ML-r²SCAN+U predicts that Al2H8Ni9O32Si8 in Cc has a mean electron effective mass of 11.5 m_e.